compound & symmetry & case & functional & remark & result \\
\hline
C14H14B2N2NiO8Se4 & P-1 & - & ML-r²SCAN+rVV10 & - & hole mass 6 m_e \\
BaAs3 & C2/m & (001) surface plane & ML-r²SCAN+rVV10 & - & work function 2.2 eV \\
InAl2As3 & Cc & - & ML-r²SCAN+rVV10, quasi-harmonic to first order & - & mean linear thermal expansion at 300 K by r2SCAN 5 10⁻⁶/K \\
Tb2Th2GaCu7 & Pmm2 & - & ML-r2SCAN meta-GGA & - & shear modulus 28 GPa \\
Gd2Ru2In & Immm & - & ML-r2SCAN meta-GGA & - & energy of formation -0.4 eV per atom \\
Ge3Sb16Te12Se18 & P3m1 & nitrogen atom occupying a selenium lattice site (N_Se) & ML-r²SCAN with HSE06 band edges & further charges may be stable & transition level above valence band (0/-1) 0.0 eV \\
Ba7MgAl12O24S2 & R3m & - & ML-r2SCAN meta-GGA & - & bulk modulus 88 GPa \\
Ir (001)/HfGeO4 (112) (scheelite structure) & - & - & ML-r²SCAN+rVV10 with HSE06 band edges & - & electron barrier 3.0 eV \\